ML-r²SCAN predicts that Ca<sub>2</sub>CuHg<sub>3</sub>Mg<sub>4</sub> (P-4m2, No. 115) has a daylight transmittance of a 10 nm film of 38.6 %.
ML-r²SCAN gives Pt<sub>2</sub>AgRu (P2<sub>1</sub>/m, No. 11) a daylight transmittance of a 10 nm film of 14.0 %.
ML-r²SCAN predicts that VGa6Zn (P4/mmm) has a daylight transmittance of a 10 nm film of 8.9 %.
ML-r²SCAN gives ScMg (C2/m) a daylight transmittance of a 10 nm film of 28.8 %.
ML-r²SCAN+rVV10 predicts that Ba<sub>6</sub>Ag<sub>2</sub>Zn (Fmmm, No. 69) has a daylight transmittance of a 10 nm film of 52.0 %.
ML-r²SCAN gives Au2RhSn (P4/mmm) a daylight transmittance of a 10 nm film of 23.6 %.
ML-r²SCAN predicts that YIrSi<sub>4</sub> (P-6m2, No. 187) has a daylight transmittance of a 10 nm film of 19.7 %.
ML-r²SCAN predicts that Y<sub>2</sub>HoTiMn<sub>3</sub>Pt<sub>2</sub> (Amm2, No. 38) has a daylight transmittance of a 10 nm film of 28.7 %.
ML-r²SCAN predicts that Fe<sub>5</sub>WMo<sub>6</sub> (P-3m1, No. 164) has a daylight transmittance of a 10 nm film of 15.4 %.
ML-r²SCAN predicts that LaFe<sub>4</sub>Ga<sub>6</sub> (P-6m2, No. 187) has a daylight transmittance of a 10 nm film of 21.3 %.
ML-r²SCAN predicts that TiPd<sub>12</sub>In<sub>3</sub> (P4/mmm, No. 123) has a daylight transmittance of a 10 nm film of 16.2 %.
ML-r²SCAN predicts that Mg<sub>2</sub>Zn<sub>4</sub>Pd<sub>3</sub>Ga (P-4m2, No. 115) has a daylight transmittance of a 10 nm film of 30.6 %.